Hi all, just a reminder that the ML-estimated cell parameter a of Rh3NiGe8 (Pm-3m) is 0.6043 nm.